Estimates for ideal, clean interfaces

Q: What does estimated r²SCAN+rVV10 give for Cmcm ZrSi(001) on Cmcm HfSi2(021)?
A: The interfacial work of separation is 2.62 J m⁻².